Estimates, from a fitted model

Columns: ML-estimated volume per atom [Å³]; ML-estimated heat conductivity [W/(m K)]
Rb2IO3F [Pnma] | 21, 0.63
Lu0.9Nd0.1Ba2Cu4O8 | 13.4, 3.37
Fe3WC14Se2O14 [C2/m] | 16.8, 4.20
Na2BeFe(CN)6 | 15.0, 2.65
Nd9Bi5O5 [P4/n] | 25, 1.69
CeP2RbS6 | 25, 0.95
ScTa2O6 | 11.7, 6.0
RbYb2Cl5 | 28, 0.93